ML-r2SCAN predicts that Ag₈SeCl₆ (R3̄) has an ion-clamped dielectric constant (r²SCAN) of 5.4.
ML-HSE06 gives Sn₃TeSe₂ (P3m1) an electronic contribution to the dielectric constant of 27.
ML-r2SCAN gives Pb₂OsO₅(OH) (Cm) an electronic contribution to the dielectric constant of 8.
ML-r2SCAN and HSE06 gives Ge₇RuF₃₂ (I4̄3m) an electronic contribution to the dielectric constant of 2.0.
ML-r2SCAN predicts that NaNiVO₄ (P4₁22) has an electronic contribution to the dielectric constant of 4.5.
ML-HSE06 gives Cu3CdMnAsO6 (C2) an electronic contribution to the dielectric constant of 4.8.
ML-HSE06 predicts that Zn₂AlTaO₆ (P2₁/c) has an electronic contribution to the dielectric constant of 4.2.
ML-HSE06 predicts that MnSeO3 (Pnma) has an electronic contribution to the dielectric constant of 3.8.
ML-r2SCAN gives Lu₄Zr₃O₁₂ (P1̄) an ion-clamped dielectric constant (r²SCAN) of 4.3.
ML-HSE06 predicts that NaCa₃RhO₆ (R3̄c) has an electronic contribution to the dielectric constant of 5.7.
ML-HSE06 gives Sr₂PdIrO₆ (C2/m) an electronic contribution to the dielectric constant of 6.8.
ML-r2SCAN predicts that Cs₃KPtTe (Pmc2₁) has an ion-clamped dielectric constant (r²SCAN) of 4.6.
ML-HSE06 gives CoNb₃(PO₄)₆ (P1) an electronic contribution to the dielectric constant of 3.3.
ML-r2SCAN gives BiSO₄H (C2/m) an electronic contribution to the dielectric constant of 3.6.
ML-r2SCAN gives CsAlSe₂ (I4̄2d) an ion-clamped dielectric constant (r²SCAN) of 4.2.
ML-r2SCAN and HSE06 predicts that Nd₃Si₂O₈Cl (Pnma) has an electronic contribution to the dielectric constant of 3.4.
ML-HSE06 predicts that Li6Y4Mg2Te4S7 (P1) has an electronic contribution to the dielectric constant of 5.4.
ML-r2SCAN gives BaLaTaO₆ (Aea2) an electronic contribution to the dielectric constant of 3.8.
ML-HSE06 predicts that PdTa₂O₆ (P3̄1m) has an electronic contribution to the dielectric constant of 5.1.
ML-HSE06 predicts that Ba₂In₂As₄O₁₁ (I4/mcm) has an electronic contribution to the dielectric constant of 3.5.
ML-HSE06 predicts that CuNb₂O₆ (Pmmm) has an electronic contribution to the dielectric constant of 5.4.
ML-HSE06 gives La₂CeRuO₆ (R3̄) an electronic contribution to the dielectric constant of 5.7.
ML-HSE06 gives YInSe₃ (Cmc2₁) an electronic contribution to the dielectric constant of 6.3.
ML-HSE06 predicts that LiGeO(AsO₄) (Pnma) has an electronic contribution to the dielectric constant of 3.1.